Surrogate-model predictions

hafnium oxide [Pca21], vacancy on the Hf sublattice next to Si at the O position
functional: ML-predicted HSE06
remark: shallow levels aren't counted
trap level Et − Ev (2-/4-): 4.1 eV